Rough figures, taken from calculations and perturbed at random

At the approximate HSE06 level, Y_{Al}-La_{Al} in alpha-Al2O3 shows a donor ionization energy (+/0) of 7.03 eV.
At the approximate HSE06 level, Y_{Hf}-C_{O} in monoclinic HfO2 in P21/c, no. 14 shows a (2-/3-) defect level below the bottom of the conduction band of 2.32 eV.